Estimated by a model fitted to DFT

formula	symmetry	case	functional	result
4H-SiC	-	Te at a Si site beside C replacing a Si atom	estimated HSE06	fixed-charge binding energy (q = +1) 0.51 eV
diamond cubic Si	Fd-3m	interstitial Cl adjacent to interstitial vanadium	ML-HSE06	binding energy (positive if they attract) (Cl_i(0) + vanadium_i(0) → Cl_i–vanadium_i(0)) 1.41 eV
theta-Al2O3	C2/m	F replacing an O atom paired with a C_i interstitial	estimated HSE06	pair binding energy (F_O(+1) + C_i(+2) → F_O–C_i(+3)) -0.98 eV
HfZrO4	Pc	nearest-neighbour configuration of W substituting for Hf and substitutional Ge on the Zr site, an ordered alloy	ML-estimated HSE06	pair binding energy at total charge +3 0.1 eV
hexagonal GeO2	-	nearest-neighbor pair of a Ge_i interstitial and a C_i interstitial	surrogate HSE06	E_B (neutral) 3.6 eV
crystalline InGaZnO4, with Ga and Zn ordered in rows	-	Cr_i-Mn_i complex	estimated HSE06	binding energy for E_F pinned at mid-gap -0.48 eV
bixbyite In2O3	Ia-3	W occupying one In site adjacent to S occupying one O site	surrogate HSE06	fixed-charge binding energy (q = +3) -0.03 eV
hexagonal La2O3	-	Mg_La-Mn_i complex	surrogate HSE06	energy lowering upon pairing, Mg_La(-1) + Mn_i(+1) → Mg_La–Mn_i(0) 0.85 eV
α-quartz SiO2	P3221	Te at a site normally held by O immediately neighbouring substitutional Mg on the Si site	surrogate HSE06	fixed-charge binding energy for Mg_Si(+1) + Te_O(+2) → Mg_Si–Te_O(+3) 6.85 eV